Rough figures, taken from calculations and perturbed at random.

The approximate DFT-HSE06 metastable (+/0) defect level below the bottom of the conduction band for hydrogen at an interstitial site neighboring germanium substituting for aluminum (H_i–Ge_Al) in w-aluminium nitride is 3.74 eV.
System: Ru_i migration in rutile titanium(IV) oxide (net charge +4, unpaired electrons: 2) (remark: r2SCAN's barrier changed by -0.53 eV from the smaller supercell to the larger, so it may not be converged in the cell's size); functional: approximate DFT-r2SCAN; energy barrier for migration within the (0 0 1) plane: 1.34 eV.
For reference, the approximate PBE0 binding energy ((Na_Mg-H_i)^2- formed from Na_Mg^- + H_i^-, isolated defects minus complex) for hydrogen at an interstitial site neighboring sodium substituting for magnesium (H_i–Na_Mg) in periclase (magnesium monoxide) is -0.16 eV.
The approximate DFT-HSE06 number for the metastable (-/2-) defect level below the bottom of the conduction band of titanium substituting for hafnium neighboring magnesium substituting for hafnium (Ti_Hf–Mg_Hf) in monoclinic ordered Hf0.5Zr0.5O2 (Pc, #7, modeled as an ordered alloy) is about 4.13 eV.
Result for nitrogen substituting for oxygen neighboring calcium substituting for lanthanum (N_O–Ca_La) in rhombohedral lanthanum aluminium oxide (R-3c, #167), approximate DFT-r2SCAN level, binding energy ((Ca_La-N_O)^2+ formed from Ca_La^- + N_O^3+, isolated defects minus complex): about 0.98 eV.
Note on crystalline Nb3Au on amorphous HfO2 with 4.5 O/nm² between them (remark: a learned potential made the glass): W_sep (unrelaxed) with approximate DFT-r2SCAN is 2.16 J/m^2.
Density functional theory with approximate DFT-HSE06 puts the (0/2-) defect level below the bottom of the conduction band for fluorine at an interstitial site neighboring nitrogen substituting for oxygen (F_i–N_O) in baddeleyite (zirconium(IV) oxide) (remark: N_O–F_i(0) can rearrange into a lower defect; N_O–F_i can rearrange into a lower defect) at 2.55 eV.
Approximate DFT-HSE06 puts the (-/2-) defect level above the top of the valence band for La on Zr's site next to Ti on Hf's site in HfZrO4 (Pc, an ordered alloy) at 4.1 eV.
Q: What is the approximate DFT-HSE06 (2-/3-) defect level below the bottom of the conduction band for an oxygen-site vacancy neighboring tantalum substituting for hafnium (V_O–Ta_Hf) in monoclinic ordered Hf0.5Zr0.5O2 (Pc, #7, modeled as an ordered alloy)? A: about 0.55 eV.
We report the approximate DFT-r2SCAN energy barrier for migration within the (0 0 1) plane for O_i migration in bulk 2H-tungsten(IV) selenide (net charge 0) as 1.83 eV.
Going by approximate PBE0, the (2-/4-) defect level above the top of the valence band for Sc on Hf's site next to Ta on Hf's site in HfO2 (Pca21) (remark: some electrons of Sc_Hf–Ta_Hf(-4) may be the host's own) should be 5.6 eV.
For the work of separation (WoS) of the tetragonal Zr5Te4(110)/rock-salt KH(100) interface (remark: this method failed a lab check: work of separation), approximate r2SCAN+rVV10 yields about 0.26 J/m^2.
Result for a phosphorus-site vacancy neighboring cadmium substituting for indium (V_P–Cd_In) in zinc blende indium monophosphide (F-43m, #216) (remark: at or just beyond a band edge in HSE06), approximate DFT-HSE06 level, (0/-) defect level below the bottom of the conduction band: -0.41 eV.
System: Pt(001) in contact with rutile-type IrO2(100); functional: approximate r2SCAN+rVV10; interfacial cleavage energy: 2.4 J/m^2.
What does approximate PBE0 give for the binding energy ((Hf_Si-Hf_Si)^0 formed from Hf_Si^0 + Hf_Si^0, isolated defects minus complex) of Hf on Si's site next to Hf on Si's site in alpha-quartz SiO2 (P3221)? about -0.55 eV.
Density functional theory with approximate r2SCAN (VASP, relaxed, k points: 4) puts the segregation energy ΔE_seg vs. bulk for substitutional S on Ge site 2 (2 Ni and 3 Ge neighbors) in the film of the amorphous Ni0.50Ge0.50/Ge contact (sample 3) at about -1.90 eV.
Next is sulfur substituting for nitrogen neighboring carbon substituting for nitrogen (S_N–C_N) in w-aluminium nitride, where approximate DFT-HSE06 puts the binding energy (neutral defects, isolated defects minus complex) at 4.52 eV.
Method: approximate HSE06 + SOC; property: valence band lineup (In0.5625Al0.1875Ga0.25P measured from Al0.9375Ga0.0625As); structure: In0.5625Al0.1875Ga0.25P/Al0.9375Ga0.0625As on GaAs(110); value: -0.31 eV.
